Surrogate-model predictions

{"formula": "monoclinic HfO2", "sg": "P21/c", "case": "complex of Be on the Hf site and an extra, interstitial O atom", "xc": "estimated HSE06", "binding energy (positive if they attract) (between neutral defects) [eV]": 1.93}
{"formula": "hexagonal GaN", "case": "oxygen substituting for nitrogen paired with interstitial copper", "xc": "ML-HSE06", "binding energy (positive if they attract) (O_N(+1) + Cu_i(-1) → O_N–Cu_i(0)) [eV]": 1.09}
{"formula": "diamond", "case": "complex of Cr occupying one C site and As substituting for C at nearest-neighbour separation", "xc": "ML-estimated HSE06", "binding energy for As_C(+1) + Cr_C(+1) → As_C–Cr_C(+2) [eV]": -1.59}
{"formula": "quartz-type GeO2", "case": "Sn on Ge's site next to Y on Ge's site", "xc": "ML-estimated HSE06", "binding energy (attraction positive) for Sn_Ge(0) + Y_Ge(+1) → Sn_Ge–Y_Ge(+1) [eV]": 0.39}
{"formula": "α-quartz SiO2", "case": "single Ag atom replacing Si with the Fe-on-Si substitution as its nearest neighbour", "xc": "ML-HSE06", "binding energy associated with Ag_Si(-1) + Fe_Si(0) → Ag_Si–Fe_Si(-1) [eV]": 1.25}
{"formula": "hexagonal BN", "case": "Ga on B's site next to Zn on B's site", "xc": "surrogate HSE06", "stabilization energy of the pair in Ga_B(0) + Zn_B(-1) → Ga_B–Zn_B(-1) [eV]": -0.13}
{"formula": "zinc-blende GaP", "case": "one Ge atom in place of a host Ga atom paired with an extra K atom between lattice sites at nearest-neighbour distance", "xc": "ML-predicted HSE06", "binding energy (positive if they attract) (Fermi level at the valence band's top) [eV]": -0.34}
{"formula": "molybdenite (MoS2)", "sg": "P63/mmc", "case": "nearest-neighbor pair of an extra, interstitial sodium atom and substitutional titanium on the molybdenum sublattice", "xc": "estimated HSE06", "binding energy when E_F lies at the valence band's top [eV]": 0.33}